ML estimates for real and hypothetical materials (not simulated directly)

Formula & Method & Remark & Result \\
\hline
PbZrO3/PbSnO3, coherently strained to (001)-oriented NaTaO3 & an ML model of a dielectric-dependent hybrid+SOC & this method failed a lab check & VBO (PbZrO3 − PbSnO3) 0.4 eV \\
β-Al1.25In0.5Ga0.25O3/β-Al0.25In0.25Ga1.5O3, coherently strained to (010)-oriented β-AlGaO3 & an ML model of a dielectric-dependent hybrid+SOC & this method failed a lab check & VBO (β-Al1.25In0.5Ga0.25O3 − β-Al0.25In0.25Ga1.5O3) -0.1 eV \\
β-AlxIn1−xGaO3 (x = 0.5)/β-(InxGa1−x)2O3 (x = 0.25), coherently strained to (010)-oriented β-Al1.25In0.25Ga0.5O3 & an ML model of a dielectric-dependent hybrid+SOC & this method failed a lab check & VBO (β-Al0.5In0.5GaO3 − β-In0.5Ga1.5O3) 0.2 eV \\
BaxSr1−xZrO3 (x = 0.5)/YInO3, coherently strained to (001)-oriented SrZrO3 & an ML model of a dielectric-dependent hybrid+SOC & this method failed a lab check & VBO (Ba0.5Sr0.5ZrO3 − YInO3) -0.6 eV \\
β-Al1.25In0.5Ga0.25O3/β-(AlxIn1−x)2O3 (x = 0.75), coherently strained to (010)-oriented β-Al0.25Ga1.75O3 & an ML model of a dielectric-dependent hybrid+SOC & this method failed a lab check & VBO (β-Al1.25In0.5Ga0.25O3 − β-Al1.5In0.5O3) 0.1 eV \\
KTaxSb1−xO3 (x = 0.5)/PbZrxSn1−xO3 (x = 0.75), coherently strained to (001)-oriented BiAl0.75Ga0.25O3 & an ML model of a dielectric-dependent hybrid+SOC & this method failed a lab check & VBO (KTa0.5Sb0.5O3 − PbZr0.75Sn0.25O3) -1.6 eV \\
SrHfxTi1−xO3 (x = 0.75)/BiAlO3, coherently strained to (001)-oriented Ba0.5Sr0.5TiO3 & an ML model of a dielectric-dependent hybrid+SOC & this method failed a lab check & VBO (SrHf0.75Ti0.25O3 − BiAlO3) -0.9 eV \\
β-Al0.5In0.25Ga1.25O3/β-AlInxGa1−xO3 (x = 0.25), coherently strained to (−201)-oriented β-Al0.5In0.25Ga1.25O3 & an ML model of a dielectric-dependent hybrid+SOC & this method failed a lab check & VBO (β-Al0.5In0.25Ga1.25O3 − β-AlIn0.25Ga0.75O3) 0.2 eV \\
β-Al0.75In0.5Ga0.75O3/β-AlxIn1−xGaO3 (x = 0.75), coherently strained to (010)-oriented β-Al0.75In0.5Ga0.75O3 & an ML model of a dielectric-dependent hybrid+SOC & this method failed a lab check & VBO (β-Al0.75In0.5Ga0.75O3 − β-Al0.75In0.25GaO3) 0.0 eV \\
β-(AlxGa1−x)2O3 (x = 0.25)/β-Al0.25In0.25Ga1.5O3, coherently strained to (001)-oriented β-Al0.25In0.25Ga1.5O3 & an ML model of a dielectric-dependent hybrid+SOC & this method failed a lab check & VBO (β-Al0.5Ga1.5O3 − β-Al0.25In0.25Ga1.5O3) 0.0 eV \\
PbZrxTi1−xO3 (x = 0.75)/Ba0.5Ca0.5Hf0.75Ge0.25O3, coherently strained to (001)-oriented LaScO3 & an ML model of a dielectric-dependent hybrid+SOC & this method failed a lab check & VBO (PbZr0.75Ti0.25O3 − Ba0.5Ca0.5Hf0.75Ge0.25O3) 1.3 eV \\
KTaO3/NaNbO3, coherently strained to (001)-oriented K0.5Ag0.5TaO3 & an ML model of a dielectric-dependent hybrid+SOC & this method failed a lab check & VBO (KTaO3 − NaNbO3) -0.2 eV \\
β-Ga2O3/β-Al0.75In0.5Ga0.75O3, coherently strained to (−201)-oriented β-AlGaO3 & an ML model of a dielectric-dependent hybrid+SOC & this method failed a lab check & VBO (β-Ga2O3 − β-Al0.75In0.5Ga0.75O3) -0.4 eV \\
β-(AlxGa1−x)2O3 (x = 0.375)/β-AlxIn1−xGaO3 (x = 0.75), coherently strained to (010)-oriented β-Al0.5Ga1.5O3 & an ML model of a dielectric-dependent hybrid+SOC & this method failed a lab check & VBO (β-Al0.75Ga1.25O3 − β-Al0.75In0.25GaO3) 0.0 eV \\
PbSnO3/LaxBi1−xInO3 (x = 0.5), coherently strained to (001)-oriented KNbO3 & an ML model of a dielectric-dependent hybrid+SOC & this method failed a lab check & VBO (PbSnO3 − La0.5Bi0.5InO3) -0.3 eV \\
β-AlInxGa1−xO3 (x = 0.25)/β-Al1.25In0.25Ga0.5O3, coherently strained to (010)-oriented β-In0.25Ga1.75O3 & an ML model of a dielectric-dependent hybrid+SOC & this method failed a lab check & VBO (β-AlIn0.25Ga0.75O3 − β-Al1.25In0.25Ga0.5O3) 0.1 eV \\
CaSnO3/Ba0.5Pb0.5Sn0.25Ti0.75O3, coherently strained to (001)-oriented NdScO3 & an ML model of a dielectric-dependent hybrid+SOC & this method failed a lab check & VBO (CaSnO3 − Ba0.5Pb0.5Sn0.25Ti0.75O3) -1.3 eV \\
BaxCa1−xSnO3 (x = 0.5)/SrZrxHf1−xO3 (x = 0.75), coherently strained to (001)-oriented Sr0.5Pb0.5SnO3 & an ML model of a dielectric-dependent hybrid+SOC & this method failed a lab check & VBO (Ba0.5Ca0.5SnO3 − SrZr0.75Hf0.25O3) -0.2 eV \\
La0.5Bi0.5Sc0.5In0.5O3/KNbO3, coherently strained to (001)-oriented KNbO3 & an ML model of a dielectric-dependent hybrid+SOC & this method failed a lab check & VBO (La0.5Bi0.5Sc0.5In0.5O3 − KNbO3) 0.7 eV \\
AgTaO3/KTaO3 on PrScO3(001) & an ML model of a dielectric-dependent hybrid+SOC & this method failed a lab check & VBO (AgTaO3 − KTaO3) 0.6 eV \\
Sr0.5Pb0.5HfO3/KTaO3 on LaScO3(001) & an ML model of a dielectric-dependent hybrid+SOC & this method failed a lab check & VBO (Sr0.5Pb0.5HfO3 − KTaO3) 0.8 eV \\
PbZr0.75Ti0.25O3/Sr0.5Ca0.5Zr0.5Ti0.5O3 on KNbO3(001) & an ML model of a dielectric-dependent hybrid+SOC & this method failed a lab check & VBO (PbZr0.75Ti0.25O3 − Sr0.5Ca0.5Zr0.5Ti0.5O3) 1.2 eV \\
PbHfxSn1−xO3 (x = 0.25)/SrSnxTi1−xO3 (x = 0.75), coherently strained to (001)-oriented Sr0.5Pb0.5TiO3 & an ML model of a dielectric-dependent hybrid+SOC & this method failed a lab check & VBO (PbHf0.25Sn0.75O3 − SrSn0.75Ti0.25O3) 1.1 eV \\
LaScO3/PbHfxGe1−xO3 (x = 0.25), coherently strained to (001)-oriented YGa0.25Lu0.75O3 & an ML model of a dielectric-dependent hybrid+SOC & this method failed a lab check & VBO (LaScO3 − PbHf0.25Ge0.75O3) -0.8 eV \\
BiGaO3/KTa0.25Nb0.75O3 on KTa0.5Sb0.5O3(001) & an ML model of a dielectric-dependent hybrid+SOC & this method failed a lab check & VBO (BiGaO3 − KTa0.25Nb0.75O3) 0.7 eV \\
β-Al1.25In0.25Ga0.5O3/β-(AlxGa1−x)2O3 (x = 0.25), coherently strained to (010)-oriented β-AlIn0.5Ga0.5O3 & an ML model of a dielectric-dependent hybrid+SOC & this method failed a lab check & VBO (β-Al1.25In0.25Ga0.5O3 − β-Al0.5Ga1.5O3) -0.2 eV \\
β-Al0.75In0.5Ga0.75O3/β-Al1.25In0.5Ga0.25O3, coherently strained to (001)-oriented β-Ga2O3 & an ML model of a dielectric-dependent hybrid+SOC & this method failed a lab check & VBO (β-Al0.75In0.5Ga0.75O3 − β-Al1.25In0.5Ga0.25O3) 0.2 eV \\
LaGaxIn1−xO3 (x = 0.75)/K0.5Ag0.5Nb0.5Sb0.5O3, coherently strained to (001)-oriented AgTa0.25V0.75O3 & an ML model of a dielectric-dependent hybrid+SOC & this method failed a lab check & VBO (LaGa0.75In0.25O3 − K0.5Ag0.5Nb0.5Sb0.5O3) -0.1 eV \\
KNbxSb1−xO3 (x = 0.75)/CaHfO3, coherently strained to (001)-oriented KNbO3 & an ML model of a dielectric-dependent hybrid+SOC & this method failed a lab check & VBO (KNb0.75Sb0.25O3 − CaHfO3) 0.2 eV \\
LaAlxSc1−xO3 (x = 0.5)/SrZrO3, coherently strained to (001)-oriented PbHfO3 & an ML model of a dielectric-dependent hybrid+SOC & this method failed a lab check & VBO (LaAl0.5Sc0.5O3 − SrZrO3) 0.5 eV \\
Ba0.5Pb0.5Hf0.25Ti0.75O3/SrxPb1−xSnO3 (x = 0.5), coherently strained to (001)-oriented GdScO3 & an ML model of a dielectric-dependent hybrid+SOC & this method failed a lab check & VBO (Ba0.5Pb0.5Hf0.25Ti0.75O3 − Sr0.5Pb0.5SnO3) 0.1 eV \\
KxAg1−xNbO3 (x = 0.5)/YScO3, coherently strained to (001)-oriented K0.5Ag0.5NbO3 & an ML model of a dielectric-dependent hybrid+SOC & this method failed a lab check & VBO (K0.5Ag0.5NbO3 − YScO3) 0.4 eV \\